Formula, Functional, Remark, Hole barrier from the first layer into the second [eV]
In0.5625Al0.4375As0.6875Sb0.3125/Al0.625Ga0.375Sb on GaSb(001), ML-HSE06 + spin-orbit coupling, this method failed a lab check, -0.26